Learned estimates of DFT results (not calculations):

| Crystal | Symmetry | Functional | Remark | Predicted electronic band gap [eV] |
|---|---|---|---|---|
| CsPaS3 | Pm-3m, no. 221 | ML-HSE06 | - | 2.12 |
| LiHoS2 | P-42_1m, no. 113 | ML-HSE06 | 4f levels left out | 2.97 |
| PbO(SeO4) | P4122 | ML-HSE06 | - | 2.45 |
| Al3VO7 | Pnnm | ML-G0W0 with spin-orbit coupling | - | 5.14 |
| C14H11PrN2O11 | P-1, no. 2 | ML-HSE06 | 4f levels left out | 3.87 |
| Ba2HgO3 | R-3m, no. 166 | ML-HSE06 | - | 3.67 |
| C18H10Br2N2O4 | P2_1/c, no. 14 | ML-HSE06 | - | 2.81 |
| Ba2GaMoO6 | P2_1/c, no. 14 | ML-HSE06 | - | 1.38 |